Estimated by a model fitted to DFT

film of monoclinic Pt3Si(11-1) on hexagonal MoTe2(0001) / estimated r²SCAN+rVV10 (remark: this method failed a lab check: work of separation) / work of separation (WoS) 1.02 J m-2
film of D0a Cu3Al(021) on hexagonal WN(10-10) / estimated r²SCAN+rVV10 / work of separation (WoS) 1.59 J m-2
Pm-3m FeNi3(111) on R-3m KNdTe2(10-11) / estimated r²SCAN+rVV10 (remark: this method failed a lab check: work of separation) / work of separation (WoS) 1.12 J m-2
film of hexagonal YCu5(10-10) on orthorhombic NiSi(001) / estimated r²SCAN+rVV10 / work of separation (WoS) 3.39 J m-2
film of cubic GaSb(110) on cubic Mg3NF3(100) / estimated r²SCAN+rVV10 / work of separation (WoS) 0.39 J m-2
film of trigonal SnS2(0001) on rhombohedral SrCN2(11-20) / estimated r²SCAN+rVV10 / work of separation (WoS) 0.39 J m-2
film of CsCl-type TiTc(100) on cubic RuSi(110) / estimated r²SCAN+rVV10 (remark: this method failed a lab check: work of separation) / work of separation (WoS) 4.87 J m-2
film of tetragonal PrSF(001) on orthorhombic RuAs2(101) / estimated r²SCAN+rVV10 / work of separation (WoS) 0.92 J m-2
film of tetragonal FePt(001) on tetragonal Ba2Nb5O9(001) / estimated r²SCAN+rVV10 / work of separation (WoS) 1.95 J m-2
I41/amd WB(001) on P42/mmc PtS(110) / estimated r²SCAN+rVV10 (remark: this method failed a lab check: work of separation) / work of separation (WoS) 2.28 J m-2
film of cubic ZnTe(110) on orthorhombic CsS(101) / estimated r²SCAN+rVV10 / work of separation (WoS) 0.4 J m-2
film of A15 W(100) on hexagonal Nb3Se4(11-20) / estimated r²SCAN+rVV10 / work of separation (WoS) 2.25 J m-2
In(101) on IrSi(011) (MnP structure) / estimated r²SCAN+rVV10 (remark: this method has passed no lab check, and failed one on pairs that react) / interfacial cleavage energy 1.87 J m-2
film of rhombohedral B13C2(01-12) on orthorhombic NiSi(001) / estimated r²SCAN+rVV10 / work of separation (WoS) 3.91 J m-2
film of orthorhombic Pd7Se4(010) on β-Co(111) / estimated r²SCAN+rVV10 / work of separation (WoS) 2.65 J m-2
film of tetragonal Pt2Si(100) on tetragonal PbClF(001) / estimated r²SCAN+rVV10 (remark: this method failed a lab check: work of separation) / work of separation (WoS) 0.45 J m-2
film of W5Si3-type V5Si3(110) on hexagonal Tc(0001) / estimated r²SCAN+rVV10 / work of separation (WoS) 5.31 J m-2
film of cubic Co2MnGa(111) on tetragonal Hf2Si(211) / estimated r²SCAN+rVV10 / work of separation (WoS) 4.5 J m-2
film of MgCu2-type ZrW2(100) on Td-TaIrTe4(001) / estimated r²SCAN+rVV10 / work of separation (WoS) 1.79 J m-2
rutile-type GeO2(100)/Ce(111) interface / estimated r²SCAN+rVV10 (remark: this method failed a lab check: a work of adhesion's change between two substrates) / interfacial cleavage energy 4.07 J m-2
film of hexagonal TiSe(10-10) on monoclinic BiO2(11-1) / estimated r²SCAN+rVV10 (remark: this method failed a lab check: work of separation) / work of separation (WoS) 4.17 J m-2
film of face-centered cubic Al(111) on orthorhombic P2O5(100) / estimated r²SCAN+rVV10 (remark: this method failed a lab check: work of separation) / work of separation (WoS) 0.32 J m-2
film of orthorhombic Nb2B3(010) on orthorhombic MgSiN2(100) / estimated r²SCAN+rVV10 (remark: this method failed a lab check: work of separation) / work of separation (WoS) 2.55 J m-2
film of rhombohedral Sb(0001) on orthorhombic Ir3Si4(100) / estimated r²SCAN+rVV10 / work of separation (WoS) 1.06 J m-2
KTaO3(110)/Ir(111) interface / estimated r²SCAN+rVV10 (remark: this method failed a lab check: a work of adhesion's change between two substrates) / interfacial cleavage energy 1.03 J m-2
film of MgCu2-type ScNi2(100) on cubic CaO(100) / estimated r²SCAN+rVV10 (remark: this method failed a lab check: work of separation) / work of separation (WoS) 1.99 J m-2
film of cubic LaRh2(100) on tetragonal SrCu2O2(101) / estimated r²SCAN+rVV10 (remark: this method failed a lab check: work of separation) / work of separation (WoS) 2.04 J m-2
film of L12 TmIn3(110) on tetragonal Ta2Se(001) / estimated r²SCAN+rVV10 / work of separation (WoS) 0.87 J m-2
film of hexagonal Y5Ge3(0001) on rhombohedral Bi2Se3(0001) / estimated r²SCAN+rVV10 (remark: this method failed a lab check: work of separation) / work of separation (WoS) 2.48 J m-2
film of hexagonal MoN(10-10) on tetragonal Zr3Si(100) / estimated r²SCAN+rVV10 / work of separation (WoS) 4.04 J m-2
P63/mmc Hf2S(0001) on Fm-3m ThN(111) / estimated r²SCAN+rVV10 / work of separation (WoS) 3.56 J m-2
film of hexagonal LaGa2(0001) on cubic Yb(111) / estimated r²SCAN+rVV10 / work of separation (WoS) 2.24 J m-2